Estimated by a model fitted to DFT

Calculations on the Ir4Si5 (001)/TiTc (100) interface with ML-predicted r2SCAN+rVV10 yield a work of separation per unit area of 5.38 J/m^2.

With ML-predicted r2SCAN+rVV10, we obtain for P6/mmm TiB2(10-11) on P63/mmc Cd(0001) a work of separation per unit area of 1.59 J/m^2.

Calculations on the NiS (10-11)/hexagonal NbN (10-10) interface with ML-predicted r2SCAN+rVV10 yield a work of separation per unit area of 0.96 J/m^2.

With ML-predicted r2SCAN+rVV10, we obtain for the HfB2 (0001)/ThNi2 (10-11) interface a work of separation per unit area of 4.95 J/m^2.

Calculations on Al3Sc (111)/LaOCl (001) with ML-predicted r2SCAN+rVV10 (remark: this method failed a lab check: a work of adhesion's change between two substrates) yield an interface separation energy of 0.37 J/m^2.

Calculations on the ZnSe (110)/Ba2MgWO6 (110) interface with ML-predicted r2SCAN+rVV10 yield a work of separation per unit area of 0.67 J/m^2.

Calculations on the ZrS (001)/Re (10-10) interface with ML-predicted r2SCAN+rVV10 yield a work of separation per unit area of 2.2 J/m^2.

With ML-predicted r2SCAN+rVV10, we obtain for Fm-3m TiN(100) on Pm-3m AuZn(100) a work of separation per unit area of 1.45 J/m^2.

With ML-predicted r2SCAN+rVV10, we obtain for I-4 Cu2ZnSnS4(001) on Pm-3m KTaO3(100) a work of separation per unit area of 1.05 J/m^2.

With ML-predicted r2SCAN+rVV10, we obtain for the Mn2Au (110)/Nb3Si2 (100) interface a work of separation per unit area of 3.05 J/m^2.

Calculations on the AcH2 (111)/TaO2 (101) interface with ML-predicted r2SCAN+rVV10 yield a work of separation per unit area of 1.64 J/m^2.

With ML-predicted r2SCAN+rVV10, we obtain for Fm-3m Ag(110) on Pnma CaSnO3(001) (remark: this method failed a lab check: work of separation) a work of separation per unit area of 1.1 J/m^2.

Calculations on the ScSi (001)/Co2MnGa (100) interface with ML-predicted r2SCAN+rVV10 yield a work of separation per unit area of 3.7 J/m^2.

Calculations on P-3m1 CaMg2As2(0001) on F-43m InAs(111)A with ML-predicted r2SCAN+rVV10 yield a work of separation per unit area of 0.78 J/m^2.

Calculations on the CdAs2 (100)/KDyS2 (0001) interface with ML-predicted r2SCAN+rVV10 yield a work of separation per unit area of 0.59 J/m^2.

With ML-predicted r2SCAN+rVV10, we obtain for P6222 NbGe2(10-11) on P3221 SiO2(10-10) (remark: this method failed a lab check: work of separation) a work of separation per unit area of 2.01 J/m^2.

Calculations on the ZrC (100)/P (010) interface with ML-predicted r2SCAN+rVV10 (remark: this method failed a lab check: work of separation) yield a work of separation per unit area of 0.71 J/m^2.

With ML-predicted r2SCAN+rVV10, we obtain for Pm-3m LuMg(110) on Im-3m Mo(110) a work of separation per unit area of 3.48 J/m^2.

Calculations on Cmcm YGe(111) on Fm-3m Li2S(111) with ML-predicted r2SCAN+rVV10 (remark: this method failed a lab check: work of separation) yield a work of separation per unit area of 0.62 J/m^2.

Calculations on the Pt2Ge (11-21)/Ba3V2O8 (0001) interface with ML-predicted r2SCAN+rVV10 (remark: this method failed a lab check: work of separation) yield a work of separation per unit area of 0.73 J/m^2.

With ML-predicted r2SCAN+rVV10, we obtain for the TiH2 (101)/tetragonal GeO2 (101) interface (remark: this method failed a lab check: work of separation) a work of separation per unit area of 2.5 J/m^2.

Calculations on the β-W (110)/Pt2Si3 (0001) interface with ML-predicted r2SCAN+rVV10 yield a work of separation per unit area of 4.32 J/m^2.

With ML-predicted r2SCAN+rVV10, we obtain for I-43d Y2C3(110) on P4/mbm Nb3B2(111) a work of separation per unit area of 3.27 J/m^2.

Calculations on the LaSe (100)/TiW (110) [bcc (110)] interface with ML-predicted r2SCAN+rVV10 yield a work of separation per unit area of 1.97 J/m^2.

Calculations on Fm-3m HfN(100) on Pm-3n V3Sb(110) with ML-predicted r2SCAN+rVV10 yield a work of separation per unit area of 4.18 J/m^2.

With ML-predicted r2SCAN+rVV10, we obtain for Ag (111)/Zr-ended SrZrO3 (010) (remark: this method failed a lab check: a work of adhesion's change between two substrates) an interface separation energy of 0.89 J/m^2.

With ML-predicted r2SCAN+rVV10, we obtain for the Zr2InN (0001)/FeP2 (010) interface (remark: this method failed a lab check: work of separation) a work of separation per unit area of 3.87 J/m^2.

Calculations on Cd(0001) on MoB2(10−14) (rhombohedral MoB2 structure) with ML-predicted r2SCAN+rVV10 (remark: this method has passed no lab check, and failed one on pairs that react) yield an interface separation energy of 1.75 J/m^2.

With ML-predicted r2SCAN+rVV10, we obtain for the MoSi2 (001)/IrF3 (10-11) interface (remark: this method failed a lab check: work of separation) a work of separation per unit area of 3.12 J/m^2.

With ML-predicted r2SCAN+rVV10, we obtain for the TbMg (100)/Mg3Sb2 (0001) interface (remark: this method failed a lab check: work of separation) a work of separation per unit area of 1.77 J/m^2.

With ML-predicted r2SCAN+rVV10, we obtain for the TiSi (001)/Zr3AlN (010) interface a work of separation per unit area of 3.04 J/m^2.

Calculations on the TiTe2 (0001)/BaBr2 (100) interface with ML-predicted r2SCAN+rVV10 (remark: this method failed a lab check: work of separation) yield a work of separation per unit area of 0.21 J/m^2.